Estimates, from a fitted model

# ML-estimated band-gap energy [eV]
ZnY3LiNa4Se8 is 2.48
Gd0.98Eu0.0098Mn0.0002Tb0.01AlO3 (Pnma) is 7.07
Rb2Si2Hg3S8 is 2.85
Ba0.5Sr0.5Cd2As2 is 0.62
YDySe3 is 1.60
PbCs3Cl5 is 4.21
Cs2Ni3Se3.2S0.8 is 1.04
Mo2Mn2Nd2O11 is 2.03
Li3H7Ru (P4_2/mnm) is 3.25
Si0.9Sn0.1 is 0.88
ZnSc2S1.86Se2.14 is 1.64
Pr4Ti(SeO)4 is 0.42
B0.6Xe0.4 is 3.21
GeB2O3F2 is 5.73
KH3Te2O6 is 4.14
SrCu1.88Ag0.12O2 is 3.20
MgSnAs2 is 1.11
Al0.75In0.25N is 3.98
Al0.06Ga1.94GeTe3 is 0.90
Zn0.17Cd0.83Te is 1.61
PdNbK2Br11 is 1.44
Cs3NdAs2S8 is 2.39
Sr3Ti2Cl4O5 is 3.25
AgAuSe4 is 0.67
Sc2CBr2 (P-3m1) is 1.11
Na2GeMo3O8 is 1.60
Fe0.2Li0.8GaO2 (Pna21) is 3.26
Ca2NBr0.2Cl0.8 is 3.10
MnSbPO5 is 3.65
In1.8Cu0.2Se2.7 is 1.27
Mg0.404Fe0.606Se is 1.18
Mg1.85Zn0.15PN3 is 4.97